Calculated results with some random noise added

diamond cubic Si [Fd-3m], Bi_Si-F_i pair / approximate HSE06 / binding energy (positive if they attract) (Bi_Si(+1) + F_i(-1) → Bi_Si–F_i(0)): 0.67 eV
zinc-blende GaAs, C on As's site next to Ga on As's site / approximate HSE06 / neutral binding energy: 1.26 eV
wurtzite GaN [P63mc], Si_Ga-F_i complex / approximate HSE06 (remark: F_i can rearrange into a lower defect) / binding energy (positive if they attract) (Si_Ga(+1) + F_i(-1) → Si_Ga–F_i(0)): 0.18 eV
C [Fd-3m], nearest-neighbor pair of substitutional Si on the C sublattice and Al in place of one C atom / approximate HSE06 / binding energy at E_F = the conduction band's bottom: -3.51 eV
monoclinic HfO2, complex of Sr substituting for Hf and W in place of one Hf atom / approximate HSE06 (remark: the host may rearrange around Sr_Hf–W_Hf(+2); the host may rearrange around Sr_Hf(0)) / binding energy (positive if they attract) (Sr_Hf(0) + W_Hf(+2) → Sr_Hf–W_Hf(+2)): 0.52 eV
2H-MoS2, F occupying one S site and a single Ti atom replacing Mo side by side / approximate HSE06 / binding energy at E_F = the conduction band's bottom: 0.85 eV
sinoite (Si2N2O), substitutional F on the O site as a nearest neighbour of a single N vacancy / approximate HSE06 (remark: F_O–v_N can rearrange into a lower defect; v_N(0) can rearrange into a lower defect; v_N can rearrange into a lower defect) / energy released by the reaction F_O(-1) + v_N(0) → F_O–v_N(-1): 1.46 eV
HfZrO4 [Pc], first-neighbour pair formed by substitutional Al on the Hf site and substitutional Al on the Zr site, an ordered alloy / approximate HSE06 (remark: the host may rearrange around Al_Hf–Al_Zr(0)) / binding energy (positive if they attract) (Al_Hf(0) + Al_Zr(0) → Al_Hf–Al_Zr(0)): 0.8 eV
4H-SiC [P63mc], nearest-neighbour configuration of one Ge atom in place of a host Si atom and substitutional F on the C site / approximate HSE06 / charge-conserving binding energy for F_C(-1) + Ge_Si(0) → F_C–Ge_Si(-1): 0.93 eV
InGaZnO4 [P2/m], H at an interstitial site and a vacancy on the Ga sublattice side by side, an ordered alloy / approximate HSE06 (remark: the host may rearrange around v_Ga–H_i(+1); the host may rearrange around v_Ga(0); v_Ga can rearrange into a lower defect) / binding energy when E_F lies at the valence band's top: 1.62 eV
α-Al2O3, Mg-on-Al substitution immediately neighbouring substitutional Mg on the Al site / approximate HSE06 / charge-neutral pair binding energy: 0.86 eV
wurtzite AlN, Ca on Al's site next to Zr on Al's site / approximate HSE06 / stabilization energy of the pair in Ca_Al(-1) + Zr_Al(0) → Ca_Al–Zr_Al(-1): -0.09 eV
anatase TiO2, F on O's site next to F on O's site / approximate HSE06 / binding energy with the Fermi level at the host's own trapped hole's level: -0.04 eV
alpha-CaF2, nearest-neighbour pair of the V_Ca defect and the O-on-F substitution / approximate HSE06 (remark: O_F–v_Ca(+1) can rearrange into a lower defect; the host may rearrange around O_F–v_Ca(+1); O_F–v_Ca can rearrange into a lower defect; the host may rearrange around O_F(+1); the host may rearrange around v_Ca(0)) / binding energy of the complex formed via O_F(+1) + v_Ca(0) → O_F–v_Ca(+1): 3.21 eV
A-type La2O3, Al_La substitution paired with Al at a La site / approximate HSE06 / binding energy (positive if they attract) (Al_La(0) + Al_La(0) → Al_La–Al_La(0)): -0.13 eV
bixbyite In2O3 [Ia-3], Sn on the In site paired with a missing In atom / approximate HSE06 / binding energy for E_F pinned at the conduction band's bottom: 1.11 eV
zinc-blende InP, Se on P's site next to interstitial H / approximate HSE06 / energy released by the reaction Se_P(+1) + H_i(-1) → Se_P–H_i(0): 0.42 eV
β-Ga2O3, 1NN complex of the Ti_Ga substitutional defect with the C_O substitutional defect / approximate HSE06 / pair binding energy (C_O(0) + Ti_Ga(+1) → C_O–Ti_Ga(+1)): -0.2 eV
monoclinic ZrO2 [P21/c], interstitial O and one Ge atom in place of a host Zr atom on neighbouring sites / approximate HSE06 / binding energy of the pair in charge state -2: 0.36 eV
C-type Y2O3, F at an O site paired with a missing Y atom / approximate HSE06 / binding energy for all-neutral constituents: 4.63 eV
rutile SnO2 [P42/mnm], Ga atom occupying a Sn site beside Ga substituting for Sn / approximate HSE06 / complex binding energy, Ga_Sn(0) + Ga_Sn(0) → Ga_Sn–Ga_Sn(0): 0.22 eV
α-quartz SiO2, nearest-neighbor pair of a H_i interstitial and a N atom occupying an O site / approximate HSE06 / binding energy for all-neutral constituents: 5.45 eV
tetragonal SrTiO3, substitutional La on the Sr site and the H_i defect on neighbouring sites / approximate HSE06 (remark: sensitive to the host's soft mode; the perfect host can distort, which the reference lacks) / binding energy with the Fermi level at mid-gap: -0.18 eV